Rough figures, taken from calculations and perturbed at random.

The E_v(MoSSe) - E_v(WSeTe) that approximate r2SCAN+rVV10 with HSE06 band edges assigns to a bilayer with WSeTe on top of MoSSe (remark: this method failed a lab check: barrier for holes) is about -1.1 eV.
Our approximate r2SCAN+rVV10 with HSE06 band edges estimate of the E_v(BiTeCl) - E_v(MoSeS) for MoSeS on BiTeCl (remark: this method failed a lab check: barrier for holes) is about -0.81 eV.
Density functional theory with approximate r2SCAN+rVV10 with HSE06 band edges puts the E_v(HfS2) - E_v(BN) for a bilayer with BN on top of HfS2 (remark: this method failed a lab check: barrier for holes) at about -0.28 eV.
The table lists the approximate r2SCAN+rVV10 with HSE06 band edges E_v(MoSe2) - E_v(CaI2) for a bilayer with CaI2 on top of MoSe2 (remark: this method failed a lab check: barrier for holes) as about 1.39 eV.
According to approximate r2SCAN+rVV10 with HSE06 band edges, the E_v(SnS2) - E_v(MoSSe) for MoSSe on SnS2 (remark: this method failed a lab check: barrier for holes) equals -1.75 eV.
The E_v(PtSeTe) - E_v(GaGeTe) that approximate r2SCAN+rVV10 with HSE06 band edges assigns to GaGeTe on PtSeTe (remark: this method failed a lab check: barrier for holes) is 0.65 eV.
The E_v(WS2) - E_v(PtTeS) obtained with approximate r2SCAN+rVV10 with HSE06 band edges for a bilayer with PtTeS on top of WS2 (remark: this method failed a lab check: barrier for holes) is about 0.85 eV.
For reference, the approximate r2SCAN+rVV10 with HSE06 band edges E_v(Mo0.75W0.25Te2) - E_v(MoTeS) for MoTeS on Mo0.75W0.25Te2 (remark: this method failed a lab check: barrier for holes) is about 0.67 eV.
Approximate r2SCAN+rVV10 with HSE06 band edges predicts the E_v(PbBi2Te4) - E_v(LaOCl) for a bilayer with LaOCl on top of PbBi2Te4 (remark: this method failed a lab check: barrier for holes) to be about 2.7 eV.
